Estimated by a model fitted to DFT

P4̄2₁c Pd₄Se(110) covered by Pnnm PtGe₂(010); estimated r²SCAN+rVV10; work of separation 3.13 J/m²
C2/m Ga₂O₃(100) covered by Pnma ZrPtGe(100); estimated r²SCAN+rVV10 (remark: this method failed a lab check: work of separation); work of separation 2.57 J/m²
P6₃/mmc Ti(0001) covered by Pm3̄m CoAl(111); estimated r²SCAN+rVV10; work of separation 5.45 J/m²
Fm3̄m Th(111) covered by I4₁md NbAs(001); estimated r²SCAN+rVV10; work of separation 3.48 J/m²